This document contains no calculations or measurements, only machine-learned estimates of what each named method would give. Some random noise has been added.

Here the interstitial detachment energy (cost of moving the added interstitial far from the cluster, all species neutral) for the complex formed when Ru at an interstitial site joins the dopant-decorated vacancy InV in diamond-cubic germanium is given by ML-estimated HSE06 hybrid DFT as 2.76 eV.
For a layer of CuZn(110) on a substrate of rhombohedral MoB2-structured MoB$_{2}$(01$\bar{1}$2) with P at a coverage of 0.22 ML sandwiched between them (remark: not checked against measurements), we find the ML-estimated r2SCAN meta-GGA film-substrate work of separation (including relaxation, with the impurity remaining on the surface where it is more stable) to be about 1.74 J m⁻².
According to ML-estimated HSE06 hybrid DFT, the binding energy (positive if they attract) (between neutral defects) for F on As's site next to interstitial Ru in cubic BAs (F-43m) equals 3.05 eV.
In the case of the palladium-hafnium pair (Pd_Si–Hf_Ge) in zinc-blende Si₀.₅Ge₀.₅ (F4̄3m, No. 216, ordered alloy), the complex binding energy (neutral pair from neutral constituents, energy cost of separating the pair) from ML-estimated HSE06 hybrid DFT is 1.9 eV.
Result for the Pd(111)/Hf-terminated orthorhombic perovskite-structured SrHfO$_{3}$(101) interface after the addition of an amount of Cl equivalent to 0.67 ML (remark: not checked against measurements), ML-estimated r2SCAN meta-GGA level, work of adhesion (energy per area to part the interface into relaxed surfaces, leaving the impurity where the energy is lower): 0.39 J m⁻².
This section concerns interstitial Hf where Ni$_{2}$Si meets SiGe(110) (remark: an idealized interface), whose segregation energy (best interface site versus semiconductor bulk, negative values favour pile-up) in ML-estimated r2SCAN meta-GGA is -2.0 eV.
The ML-estimated HSE06 hybrid DFT functional places the binding energy Eb for neutral pair from neutral constituents (positive = bound) for the W–Ba complex (W(Si)–Ba(Si)) in diamond cubic Si at about 2.96 eV.
Turning to Co(0001) on Sn-terminated orthorhombic perovskite-structured SrSnO$_{3}$(010) with 13.3 Mn atoms per square nanometre between them (remark: not checked against measurements), the ML-estimated r2SCAN meta-GGA work of separation (relaxed, with the impurity staying on whichever surface gives the lower energy) amounts to 2.96 J m⁻².
The interfacial segregation energy (energy at the preferred interface site, taking the semiconductor interior as zero) that ML-estimated r2SCAN meta-GGA assigns to an interface between a-HfO$_{2}$ and Si$_{3}$Ge(001) containing one Ni atom in an interstitial position (remark: an idealized interface; a learned potential made the glass) is 0.2 eV.
The ML-estimated r2SCAN meta-GGA result for the bulk-to-interface transfer energy (dopant energy at the best interface site minus that in the semiconductor) of the C interstitial at an interface site in the YGe/Ge(001) stack (remark: an idealized interface) is -3.2 eV.
When the As-Se pair (As_N–Se_N) in c-BN is treated with ML-estimated HSE06 hybrid DFT, the pair binding energy (neutral pair from neutral constituents, positive if bound) is 0.7 eV.
